| crystal | symmetry | theory | result |
|---|---|---|---|
| SrIn2Sn | P21/m | ML-r²SCAN | reflectivity for light of wavelength 450 nm 60.1 % |
| P63/mmc Ta2AlC(0001) on R-3c InF3(11-20), fit 3 | - | ML-r2SCAN+rVV10 | interface dipole potential step ΔV -0.96 eV |